Estimates for ideal, clean interfaces

antiperovskite Ti3InN (100)/orthorhombic ThS2 (100) stack by estimated r2SCAN+rVV10 (remark: this method failed a lab check: work of separation) => work of interfacial separation 1.84 J/m²
cubic MgAg (100)/tetragonal Sn (100) stack by estimated r2SCAN+rVV10 => work of interfacial separation 1.39 J/m²
trigonal SrMg2Sb2 (0001)/rhombohedral RbSmO2 (0001) stack by estimated r2SCAN+rVV10 => work of interfacial separation 0.22 J/m²
orthorhombic Cr3C2 (100)/orthorhombic GeS (100) stack by estimated r2SCAN+rVV10 (remark: this method failed a lab check: work of separation) => work of interfacial separation 2.57 J/m²
orthorhombic Pd7Se4 (110)/orthorhombic NiSi (011) stack by estimated r2SCAN+rVV10 => work of interfacial separation 2.65 J/m²
Mg (0001)/Al-terminated AlB2 (0001) by estimated r2SCAN+rVV10 (remark: this method has passed no lab check, and failed one on pairs that react) => work of separation (WoS) 1.45 J/m²
rhombohedral Ba2NF (01-12)/tetragonal ScVO4 (100) stack by estimated r2SCAN+rVV10 => work of interfacial separation 0.6 J/m²
monoclinic CuAl (001)/cubic Laves phase PrPt2 (100) stack by estimated r2SCAN+rVV10 => work of interfacial separation 3.38 J/m²
TiO2 (110) (P42/mnm)/cubic BP (110) stack by estimated r2SCAN+rVV10 => work of interfacial separation 0.88 J/m²
cubic FeCo (110)/cubic VN (100) stack by estimated r2SCAN+rVV10 => work of interfacial separation 3.12 J/m²
tetragonal Ba2CaWO6 (001)/cubic CsCl (110) stack by estimated r2SCAN+rVV10 => work of interfacial separation 0.49 J/m²
P42/mnm Ti2N(110) on Pm-3m CsBr(110) by estimated r2SCAN+rVV10 (remark: this method failed a lab check: work of separation) => work of interfacial separation 0.66 J/m²
R32 Ni3Se2(01-12) on P4/mmm CoPt(100) by estimated r2SCAN+rVV10 => work of interfacial separation 2.34 J/m²
hexagonal Be (0001)/cubic Rb2SnCl6 (111) stack by estimated r2SCAN+rVV10 (remark: this method failed a lab check: work of separation) => work of interfacial separation 0.2 J/m²
P63/mmc Tm(10-11) on Pm-3m TiRu(100) by estimated r2SCAN+rVV10 => work of interfacial separation 4.13 J/m²
trigonal ZrTe2 (0001)/monoclinic Ag2ZnSiO4 (010) stack by estimated r2SCAN+rVV10 (remark: this method failed a lab check: work of separation) => work of interfacial separation 0.5 J/m²